Values estimated by a neural network for possibly hypothetical materials:

When Ba2Sr6Tl5Ga4Pd (space group I4/mmm) is calculated with ML-DFT (r2SCAN), the highest plasma frequency is 2.50 eV.
When In2Mg3Y (space group Pmc2_1, orthorhombic) is calculated with ML-DFT (r2SCAN), the highest plasma frequency is 4.21 eV.
We ran ML-DFT (r2SCAN) on Re3Si5Y2 (space group P4/mnc, tetragonal) and found that its highest plasma frequency is 2.68 eV.
When HoIr2 (space group P6_3/mmc, hexagonal) is calculated with ML-DFT (r2SCAN), the highest plasma frequency is 2.47 eV.